# Neural-network predictions

Formula  Space group  Functional  Remark  Result
InFe2La2  Immm, No. 71  ML-PBEsol  -  ρ(300 K) 141 μΩ cm
NaTeO2Br  P21/m, No. 11  ML-r2SCAN+rVV10  -  G 15.8 GPa
GaSe deposited on single-layer MoSe2  -  ML-r2SCAN with hybrid band edges  a learned potential made the glass; this method failed a lab check  electron injection barrier 0.96 eV
Ga2NiO4  Fd-3m, No. 227  ML-r2SCANh  without LO-TO splitting  highest-frequency Γ mode without LO–TO splitting 718 cm⁻¹
Cmcm Pd3Te2(010) on P63/mmc MoSe2(0001)  -  ML-r2SCAN+rVV10  this method failed a lab check  ideal work of separation 0.61 J m-2
YIrCa  Pnma, No. 62  ML-r2SCAN+rVV10  -  formation enthalpy -0.61 eV/atom
TiZn4Co2Ni18Pd5  P4/mmm  ML-r²SCAN  -  G 81 GPa
BaFeNiP2  P422  ML-vdW-DF-cx  -  formation enthalpy -0.90 eV/atom